All values below are estimates from a machine-learned model of what the named method would give, not calculations or measurements. Some random noise has been added.

For a system consisting of the vacancy-dopant cluster In3CV in silicon (remark: all defects neutral), the ML-predicted HSE06 total binding energy is 5.29 eV.
The ML-predicted HSE06 value of the association energy (energy released on pairing, with all species neutral) for a single Nb atom replacing Si directly beside the Si vacancy in HfSiO4 is 3.6 eV.
Evaluating the pairing energy (isolated neutral defects minus neutral pair, positive if bound) for the first-neighbour pair formed by a single Bi atom replacing Mo and Co occupying one Mo site in monolayer MoS2 with ML-predicted HSE06 gives 1.2 eV.
The ML-predicted r2SCAN result for the segregation energy (minimum dopant energy over interface sites minus its energy within the semiconductor) of a substitutional N atom where amorphous Al2Ti2O7 meets Si(001) (remark: an idealized interface; a learned potential made the glass) is -1.84 eV.
If you need the sequential binding energy (energy with which the preformed neutral cluster holds one further neutral interstitial) for the defect in silicon made by adding Ti at an interstitial site to the vacancy-centred Sn4V cluster, ML-predicted HSE06 gives 1.8 eV.
The ML-predicted HSE06 number for the pair binding energy (neutral charge states, negative if unbound) of H at a site normally held by Te and one Ag atom in an interstitial position in adjacent positions in the zinc-blende ZnTe lattice is 1.3 eV.
The interface segregation energy (lowest-energy interface site minus semiconductor bulk site) that ML-predicted r2SCAN assigns to an extra Fe atom between lattice sites sitting between the Ga (α-gallium) film and the Si(001) surface (remark: an idealized interface) is -1.4 eV.
